Estimated by a model fitted to DFT

Formula & Space group & System & Functional & Result \\
\hline
rutile SnO2 & - & Br interstitial, q = +1 & estimated r2SCAN & migration barrier 0.49 eV \\
diamond & - & +1 state of Sc_C with a neighbouring V_C & ML-estimated r2SCAN & kinetic barrier to long-range diffusion 9.38 eV \\
ZnO & P63mc & yttrium migration by the vacancy mechanism, wurtzite, on Zn's site, paired with a vacancy of Zn, charge -1 & surrogate r2SCAN & migration barrier 1.28 eV \\
SiC & - & substitutional Cr on the C sublattice diffusing with a C vacancy, q = +2, 3C & ML-predicted HSE06 & migration barrier 5.9 eV \\
SiGe & F-43m & Ta atom at an interstitial site in the -1 charge state, ordered zinc-blende & ML-estimated r2SCAN & migration energy 2.03 eV \\
MgO & - & vacancy-assisted P on O sites (with V_O) carrying total charge 0, rock-salt & ML-estimated r2SCAN & diffusion barrier 4.05 eV \\
ZnTe & F-43m & interstitial Ti diffusion, zinc-blende, charge +4 & estimated r2SCAN & kinetic barrier to long-range diffusion 1.57 eV \\
Al2O3 & - & Nb_Al–V_Al pair [-1], θ-phase & ML-r2SCAN & migration enthalpy 2.82 eV \\
bixbyite Sc2O3 & - & F_O bound to a nearest-neighbour O vacancy in charge state +3 & ML-estimated r2SCAN & migration barrier 1.07 eV \\
GeO2 & P3121 & interstitial N carrying total charge 0, α-quartz & ML-HSE06 & migration barrier 1.46 eV \\
Ta & Im-3m & H_Ta with a neighbouring V_Ta, bcc & ML-estimated r2SCAN & migration barrier 0.77 eV \\
ZrO2 & P21/c & migration of interstitial palladium, monoclinic, charge +3 & ML-predicted HSE06 & migration enthalpy 3.41 eV \\
TiO2 & P42/mnm & interstitial zinc diffusion, rutile, charge 0 & surrogate HSE06 & hopping barrier for long-range diffusion 0.66 eV \\
Y3Al5O12 & Ia-3d & +1 state of Co(i), garnet & ML-predicted HSE06 & migration barrier 0.65 eV \\
GaSb & - & Cu_i(0), zinc-blende & estimated r2SCAN & hopping barrier for long-range diffusion 0.24 eV \\
ZnS & - & interstitial Pt atoms, q = +2, zinc-blende & ML-estimated r2SCAN & kinetic barrier to long-range diffusion 0.93 eV \\
In2O3 & Ia-3 & interstitial I atoms [-1], bixbyite & estimated HSE06 & diffusion barrier 1.65 eV \\
zinc-blende AlAs & - & interstitial P atoms with charge +1 & ML-estimated HSE06 & migration barrier 0.91 eV \\
YF3 & Pnma & Nb in interstitial configuration in charge state +5, orthorhombic & ML-r2SCAN & diffusion barrier 2.49 eV \\
Si3N4 & P63/m & migration of interstitial titanium, β-phase, charge +1 & ML-estimated HSE06 & energy barrier for diffusion (excluding formation) 0.87 eV \\
Y2O3 & Ia-3 & S_O bound to a nearest-neighbour O vacancy in charge state 0, bixbyite & ML-predicted HSE06 & diffusion barrier 2.98 eV \\
zircon, ZrSiO4 & - & interstitial Ta atom carrying total charge +5 & ML-estimated r2SCAN & kinetic barrier to long-range diffusion 1.13 eV \\
cadmium(II) telluride (CdTe) & - & interstitial vanadium diffusion, charge state +4 & estimated r²SCAN & migration barrier 1.21 eV \\
Al & Fm-3m & B_Al + V_Al complex, fcc & estimated r2SCAN & migration barrier 1.19 eV \\
MoS2 & - & Sr in interstitial configuration with charge +2, bulk 2H & ML-r2SCAN & migration energy 1.49 eV \\
SiO2 & P3221 & vacancy-mediated S_O (V_O partner) [-2], α-quartz & estimated HSE06 & rate-limiting migration barrier 4.98 eV \\
HfO2 & - & mobile interstitial N with charge +1, polar orthorhombic & ML-predicted r2SCAN & diffusion barrier 1.43 eV \\
BAs & F-43m & vanadium migration by the interstitial mechanism, zinc-blende, charge +2 & estimated r²SCAN & migration barrier 2.76 eV \\
zinc-blende ZnSe & - & interstitial Ti [0] & surrogate r2SCAN & migration enthalpy 1.11 eV \\
InP & F-43m & interstitial W atom in charge state +4, zinc-blende & ML-HSE06 & diffusion barrier 1.84 eV \\
β-Ga2O3 & - & +2 state of C on interstitial sites & surrogate r2SCAN & rate-limiting migration barrier 1.25 eV \\
orthorhombic NiSi & - & W substituting Ni and migrating via a Ni vacancy & ML-predicted r2SCAN & rate-limiting migration barrier 2.5 eV \\